Surrogate-model predictions

When the cubic AgCl (100)/cubic MgAl2O4 (100) interface is calculated with ML-estimated r²SCAN+rVV10, the work of separation is 1.06 J/m². We ran ML-estimated r²SCAN+rVV10 on the Au (001)/AlF3 (10−10) (rhombohedral trifluoride structure) interface (remark: this method failed a lab check: a work of adhesion's change between two substrates) and found that its work of separation is 0.24 J/m². We ran ML-estimated r²SCAN+rVV10 on the cubic SrTiO3 (110)/rhombohedral CaSnO3 (10-14) interface and found that its work of separation is 1.93 J/m². We ran ML-estimated r²SCAN+rVV10 on the Os (0001)/Si2N2O (110) (sinoite structure) interface (remark: this method failed its lab check) and found that its work of separation is 2.19 J/m².